Estimated by a model fitted to DFT

cubic GaSb(110) deposited on tetragonal Ba₃SiO₅(112) by ML-r2SCAN+rVV10 -> separation work 0.37 J/m^2
cubic NaCl(110) deposited on rhombohedral Ba₃V₂O₈(01-12) by ML-r2SCAN+rVV10 -> separation work 0.87 J/m^2
rhombohedral Ti₂O₃(0001) deposited on cubic YPt₃(111) by ML-r2SCAN+rVV10 -> separation work 2.74 J/m^2
cubic Li(110) deposited on cubic LiCl(100) by ML-r2SCAN+rVV10 (remark: this method failed a lab check: work of separation) -> separation work 0.29 J/m^2
I4/mcm Mo5Ge3(110) on P6/mmm NbAu2(10-10) by ML-r2SCAN+rVV10 -> separation work 4.43 J/m^2
Pt(001) bonded to Mo₂N(100) by ML-r2SCAN+rVV10 (remark: this method has passed no lab check, and failed one on pairs that react) -> ideal work of separation (W_sep) 4.28 J/m^2
hexagonal Tb(10-11) deposited on TiO₂(101) (I4₁/amd) by ML-r2SCAN+rVV10 (remark: this method failed a lab check: work of separation) -> separation work 2.74 J/m^2
tetragonal BiOBr(001) deposited on cubic ZnAl₂O₄(100) by ML-r2SCAN+rVV10 -> separation work 0.84 J/m^2